crystal  symmetry  theory  predicted band gap [eV]
Lu15O24Sc  C2  ML-hybrid DFT (HSE06)  5.47
Cd8Ge7Mg3O25  P1  ML-hybrid DFT (HSE06)  3.38
AgCaO3Y  Cmcm  ML-hybrid DFT (HSE06)  3.47
Ca5Ge4Li8MgN12  P2/m  ML-hybrid DFT (HSE06)  3.71